According to ML-r2SCAN with HSE06 band edges, Ti₃Pt₅ deposited on Si(110) (remark: this method failed a lab check) has a Schottky barrier to the conduction band of 0.61 eV.